# Predictions of a model fitted to DFT for materials that may not exist (not calculations)

## Rh2CeSi2 (I4/mmm)
ML-DFT (r2SCAN) results
enthalpy of formation: -1.13 eV per atom

## K3LaGe3O10H2 (Pnma)
ML-hybrid DFT (HSE06) results
predicted band-gap energy: 5.43 eV

## Al2ZrGe2 (100) surface (Cmcm)
ML-DFT (r2SCAN) results
work function φ: 4.30 eV

## Fe2TaSbO8 (C2)
ML-r2SCAN, quasi-harmonic to first order results
mean linear thermal expansion coefficient at 300 K from r2SCAN: 5.0 ×10⁻⁶ K⁻¹

## junction between β-(AlxGa1−x)2O3 (x = 0.125) and β-(InxGa1−x)2O3 (x = 0.25) on a (010) β-Al0.5Ga1.5O3 substrate
an ML model of a dielectric-dependent hybrid + SOC results
remark: this method failed a lab check
ΔEv (β-Al0.25Ga1.75O3 relative to β-In0.5Ga1.5O3): -0.06 eV

## Zn5K2As4 (C2/m), Cr replacing K, at the chemical potential limit most favorable to the defect
ML-r2SCAN with HSE06 band edges results
remark: further charges may be stable
defect formation energy with EF halfway between the VBM and CBM: 1.23 eV

## Cd2SiPbO6 (P21/c), (001) surface
ML-DFT (r2SCAN) results
surface energy σ: 0.97 J m-2

## film of crystalline Nb3Al on a-SiO2
ML-DFT (r2SCAN) results
remark: a learned potential made the glass; this method failed a lab check
effective work function: 3.97 eV